| crystal | symmetry | functional | estimated VBM–CBM gap [eV] |
|---|---|---|---|
| BaCu7Ge2As15 | P1, triclinic | ML-r2SCAN+rVV10 | 0.1 |